orthorhombic MgNdRh [Pnma] sample notes — ML-estimated mean atomic volume should be 22 Å³/atom. Fe₂.₉₁BRu₀.₀₉ sample notes — ML-estimated total thermal conductivity should be 22.7 W m⁻¹ K⁻¹.